ML estimates for materials that may not exist (not calculations)

ML-r2SCAN run on Mg2Er/CdZnTe2(001) interface finished: interfacial energy per unit area (γ_int) = -0.82 J/m^2
ML-r²SCAN+rVV10 run on amorphous Si59Co30P11 oxynitride with 35% N (remark: a learned potential made the glass) finished: density = 3.22 g cm⁻³
ML-r²SCAN with hybrid band edges run on 4H-SiC–a-Si0.7Nb0.3O2.15 interface (remark: a learned potential made the glass; this method failed a lab check) finished: electron barrier height = 1.00 eV
ML-r2SCAN run on Fe2ZrAl in I4mm, Fe and Zr on each other's sites, charge: 0 finished: formation energy of a close antisite pair = 1.13 eV